Estimates, from a fitted model

ML-estimated band-gap energy [eV]:
Ta0.1Sb0.9O2, 3.2
Bi$_2$Te$_{1.52}$Se$_{1.48}$, 0.22
Sr$_2$Sn$_3$SeS$_4$, 1.5
Nd$_2$Ba(SeO)$_2$, 2.9
NdSmO3, 4.9
Sr$_2$Ga$_2$Se$_5$, 2.4
P1 In5SiSb3S, 0.53
CuFe0.92Mn0.08O2, 1.3
SrBeSiO4, 7.4
K$_{0.92}$Na$_{0.08}$TaGeO$_5$, 4.3
orthorhombic DyInO$_3$, 4.0
La4Si3S6O6, 4.2
BaCo$_4$Ag$_3$S$_3$F$_7$, 2.3
Nd(AlS$_2$)$_3$, 2.8
InGaHgTe$_4$ (No. 82), 1.2
K3Si0.49Ge0.51F7, 8.1